{"formula": "W(110) deposited on ZnGa2O4(001) (spinel type)", "xc": "ML-r2SCAN+rVV10", "spacing [Å]": 1.73}